A fitted model's guesses for real and hypothetical materials (not calculations):

Calculations on InPdHf (P-62c) with ML-r²SCAN yield a shear modulus of 58 GPa.

With ML-r²SCAN, we obtain for Pd4RhLa (Cmmm) a shear modulus of 55 GPa.

Calculations on Os2Rh3PdO12 (Cmm2) with ML-r2SCAN+U yield a shear modulus of 101 GPa.

With ML-r²SCAN, we obtain for Y8MnSc18N27 (C2/m) a shear modulus of 141 GPa.

With ML-r²SCAN, we obtain for Ca2O3 (Pmma) a shear modulus of 52 GPa.

Calculations on Zr2Ti3Ge2Sb2Os6Pd (P2_1) with ML-r²SCAN yield a shear modulus of 96 GPa.

Calculations on Pt3OsRe4Cu2Fe (C2) with ML-r²SCAN yield a shear modulus of 122 GPa.

Calculations on SnAu4Sb3 (Pm-3m) with ML-r²SCAN yield a shear modulus of 21 GPa.